Estimates, from a fitted model

Table. ML-estimated fundamental gap [electron volts].
InSb0.83As0.17 | 0.12
Cc SiPPd | 0.9
BeSi3Sn6S13 | 2.3
Li2MnSn3S2.4O5.6 | 2.0
Cu1.92Zn0.98Ge0.18Si0.85Se3.9S0.1 | 1.9
La0.6Y0.4N5Si3 | 4.7
NaCdP | 1.1
Sn0.1Ge0.9Te | 0.62
KLaTi0.95H0.05O4 | 4.1
Sr3N2 | 1.0
La6Al2Hg3S15 | 2.6
CrK0.5Ag0.5Se2 | 0.9
Ca2Te2P2O11 | 4.6
SrV2SO8 | 2.1
Tb2Cs2Cd3Cr2S10 | 1.8
H6PSe5Cl | 2.7